A fitted model's guesses for real and hypothetical materials:

ML-DFT-HSE06 run on Na₂In₃Si₂Sb (space group Imm2) finished: estimated band gap = 0.5 eV